Estimates, from a fitted model

Columns: ML-estimated fundamental gap [eV]; ML-estimated Debye temperature [kelvin]; ML-estimated bulk modulus B [GPa]; ML-estimated Young modulus [GPa]; ML-estimated formation enthalpy per atom [eV/atom]
AgAl0.97In0.03Te2 (I-42d, No. 122) 2.2 185 44.0 46.0 -0.43
CsZn2Be3F11 8.5 309 29.9 49.4 -3.23
Ag3As0.11Sb0.89S3 1.9 129 28.0 18.1 -0.20
Rb3SH 3.5 174 15.9 22.3 -0.85
HoTlSe2 1.5 182 42.8 61 -1.51
Zn1.7Cd0.3Te3O8 3.7 254 45.8 55 -1.34
BaCu2GeS3Se (P1, No. 1) 2.4 281 61 72 -0.94
EuHg0.9Cd0.1SnS4 2.1 198 40.9 46.6 -1.03